Compound, Space group, System, Functional, Remark, Result
a-Nb0.7Sr0.3O2.05, -, -, ML-r²SCAN, a learned potential made the glass, static dielectric constant 18.4
RbCaDySe3, P21/m, "(011) surface, from the bulk band edges", ML-HSE, 4f levels left out, ionization potential 4.82 eV